Estimates, from a fitted model

# ML-estimated E_g [eV]; ML-estimated Young's modulus E [GPa]; ML-estimated atomic volume Ω [Å^3]; ML-estimated melting point [K]
HCo3BrO3 | 2.94, 67, 12.9, 1193
Ba1 Ca3 Ir1 O6 | 0.97, 131, 13.8, 1856
Cd11As6O26 | 3.42, 72, 13.7, 1433
Sr2GdInSe5 | 2.26, 58, 28, 1463
Cr2 S4 Te1 | 0.96, 76, 19.6, 1194
Fe2 Gd1 S6 Y1 | 0.78, 91, 19.5, 1446
Co1 O6 Sb1 Sr2 | 2.13, 167, 12.2, 1890
HS3 | 2.86, 15.7, 19.7, 340
Ta₀.₀₃Nb₀.₉₇O₅As | 3.78, 113, 13.6, 1339
In2Ni0.2Co0.8NCl14 | 2.61, 15.2, 27, 410
ordered Ba₀.₅Sr₀.₅Ga₂O₄ | 4.73, 108, 14.6, 1866
Al₀.₈In₀.₂P | 2.41, 112, 21, 1943
GdGa0.4Fe1.6BiO6 | 2.21, 132, 12.6, 1504
LaMg₀.₁Cr₀.₉O₃ | 3.06, 238, 11.7, 2640
RbCdB₂.₉Fe₀.₁O₆ | 3.37, 61, 13.2, 1206
Bi1 K3 P2 S8 (C2/c) | 2.08, 26.0, 26, 896
NbAgN2 | 1.52, 155, 13.3, 1685
In1 Rb1 Te2 | 1.88, 27.3, 37, 1044
O2 Sb2 Te1 | 0.84, 84, 19.4, 948
S3 Te1 | 1.99, 25.5, 26, 527
TlSb₀.₁Bi₀.₉SeS | 0.30, 48.5, 28, 966
Ni₂Si₀.₂C₀.₈O₄ | 4.06, 175, 9.5, 1577
Ca₃.₅₁Tm₀.₄₉As₃ | 1.29, 77, 26, 1918
Rb₁.₅Cs₁.₅Sb₂Br₉ | 2.53, 17.0, 38, 854